A fitted model's guesses.

S-site F (F_{S}) in Ag2HgSnTe3S [Cm, no. 8] was studied in ML-HSE06 (remark: further charges may be stable), where its transition level above valence band (+1/0) equals 0.53 eV.